Machine-learning estimates, not calculations

ML-predicted HSE06 predicts that a V_Hf-Al_Hf pair in monoclinic HfO2 (P21/c, #14) (remark: shallow levels aren't counted) has a transition level ε(-1/0) measured from the VBM of 1.23 eV.
ML-estimated HSE06 predicts that a H_i-Mn_Al pair in wurtzite AlN (P63mc, #186) has a binding energy Eb for Mn_Al^+1 + H_i^+1 ⇌ (Mn_Al-H_i)^+2 (energy cost of separating the pair) of -0.3 eV.
ML-estimated HSE06 predicts that a P_Ge-O_Ge pair in alpha-Ge has a binding energy Eb for p-type limit, EF = Ev (energy cost of separating the pair) of 0.5 eV.
ML-estimated r2SCAN gives interstitial nitrogen (N_i) diffusion in bixbyite Y2O3 (1- charge state) a migration barrier of 1.56 eV.
ML-estimated HSE06 predicts that an In_Zn-C_O pair in wurtzite ZnO (P63mc, #186) has a binding energy Eb for C_O^+2 + In_Zn^+1 ⇌ (C_O-In_Zn)^+3 (energy cost of separating the pair) of -0.74 eV.
ML-predicted HSE06 predicts that a Be_Zr-Al_Hf pair in ordered Hf0.5Zr0.5O2 (Pc, #7) (ordered alloy) (remark: shallow levels aren't counted) has a transition level ε(-3/-1) measured down from the CBM of 3.81 eV.
surrogate HSE06 predicts that a K_i-C_i pair in zinc-blende ZnS has a binding energy Eb for C_i^+1 + K_i^+1 ⇌ (C_i-K_i)^+2 (energy cost of separating the pair) of 0.09 eV.
ML-HSE06 predicts that a Co_i-In_W pair in 2H-WSe2 (P63/mmc, #194) (remark: shallow levels aren't counted) has a transition level ε(-1/0) measured from the VBM of 0.24 eV.
estimated HSE06 predicts that interstitial C next to interstitial K in alpha-Al2O3 (R-3c) (remark: shallow levels aren't counted) has a transition level ε(+1/+2) measured from the VBM of 3.42 eV.
surrogate r2SCAN gives diffusion of the Br_O-V_O complex in anatase TiO2 (3+ charge state) a migration barrier of 1.97 eV.
ML-estimated HSE06 predicts that a Be_i-S_C pair in 4H-SiC has a binding energy Eb for neutral pair from neutral constituents (energy cost of separating the pair) of 0.77 eV.
estimated HSE06 predicts that Ag on Ca's site next to interstitial C in CaF2 (Fm-3m) (remark: shallow levels aren't counted) has a transition level ε(+1/+3) measured from the VBM of 3.19 eV.
ML-estimated HSE06 predicts that a Co_i-C_As pair in zinc-blende GaAs (F-43m, #216) has a binding energy Eb for neutral pair from neutral constituents (energy cost of separating the pair) of 1.82 eV.
ML-estimated r2SCAN gives interstitial nitrogen (N_i) diffusion in α-quartz SiO2 (3+ charge state) a migration barrier of 1.22 eV.
ML-predicted HSE06 gives a Sn_Ga-Mo_Ga pair in monoclinic Ga2O3 a binding energy Eb for Mo_Ga^0 + Sn_Ga^+1 ⇌ (Mo_Ga-Sn_Ga)^+1 (energy cost of separating the pair) of -0.03 eV.
surrogate HSE06 predicts that a W_Ga-C_N pair in wurtzite GaN (P63mc, #186) (remark: shallow levels aren't counted) has a transition level ε(+1/+2) measured down from the CBM of 1.3 eV.
surrogate HSE06 predicts that a W_In-Cl_O pair in bixbyite In2O3 (Ia-3, #206) has a binding energy Eb for Cl_O^+1 + W_In^+3 ⇌ (Cl_O-W_In)^+4 (energy cost of separating the pair) of -1.33 eV.
estimated HSE06 gives a N_i-La_Zr pair in monoclinic ZrO2 (remark: shallow levels aren't counted) a transition level ε(+3/+4) measured from the VBM of 0.25 eV.
estimated HSE06 predicts that Cl migration by the vacancy mechanism in InP (F-43m) (zinc-blende, on P's site, paired with a vacancy of P, charge +1) has a migration barrier of 2.3 eV.
ML-estimated HSE06 predicts that a Li_Sn-Ca_Sn pair in rutile SnO2 (P42/mnm, #136) has a binding energy Eb for neutral pair from neutral constituents (energy cost of separating the pair) of 2.24 eV.
ML-HSE06 predicts that a Ta_Cu-N_O pair in cuprite Cu2O has a binding energy Eb for n-type limit, EF = Ec (energy cost of separating the pair) of 0.61 eV.
estimated HSE06 gives N on O's site next to Zn on La's site in hexagonal La2O3 (P-3m1) (remark: shallow levels aren't counted) a transition level ε(+1/+2) measured from the VBM of 2.13 eV.
estimated HSE06 gives Sr on O's site next to Ta on Ti's site in tetragonal SrTiO3 (I4/mcm) a binding energy Eb for n-type limit, EF = Ec (energy cost of separating the pair) of 0 eV.
ML-HSE06 predicts that a Re_W-Nb_W pair in tungstenite (WS2) (P63/mmc, #194) has a binding energy Eb for Nb_W^-1 + Re_W^+1 ⇌ (Nb_W-Re_W)^0 (energy cost of separating the pair) of 0.43 eV.
ML-predicted HSE06 gives interstitial germanium (Ge_i) diffusion in zinc-blende GaP (neutral charge state) a migration barrier of 0.8 eV.
ML-estimated HSE06 predicts that a V_Si-C_Ge pair in zinc-blende Si0.5Ge0.5 (F-43m, #216) (ordered alloy) (remark: shallow levels aren't counted) has a transition level ε(0/+1) measured from the VBM of 0.04 eV.
ML-HSE06 predicts that a Se_O-Ga_Ge pair in tetragonal GeO2 (remark: shallow levels aren't counted) has a transition level ε(-1/0) measured down from the CBM of 2.18 eV.
ML-HSE06 predicts that a F_i-Ge_Sc pair in C-type Sc2O3 (remark: shallow levels aren't counted) has a transition level ε(-2/0) measured from the VBM of 4.19 eV.
surrogate HSE06 predicts that Pt on Si's site next to interstitial Ni in diamond cubic Si (Fd-3m) has a binding energy Eb for Pt_Si^0 + Ni_i^0 ⇌ (Pt_Si-Ni_i)^0 (energy cost of separating the pair) of 0.53 eV.
ML-HSE06 predicts that a N_O-Ca_La pair in rhombohedral AlLaO3 (R-3c, #167) has a binding energy Eb for Ca_La^-1 + N_O^+4 ⇌ (Ca_La-N_O)^+3 (energy cost of separating the pair) of 1.1 eV.
estimated HSE06 gives a Te_C-Al_C pair in diamond (C) (remark: shallow levels aren't counted) a transition level ε(-1/0) measured from the VBM of 4.37 eV.
ML-r2SCAN gives Br migration by the vacancy mechanism in CoSi2 (Fm-3m) (fluorite-type, on Si's site, paired with a vacancy of Si) a migration barrier of 1.95 eV.